# Neural-network predictions for known or invented materials (not calculations)

Formula  Symmetry  Method  ρλ along the worst axis [×10⁻¹⁶ Ω m²]
monoclinic Sc₅TiAs₆  #12  ML-r²SCAN  32.6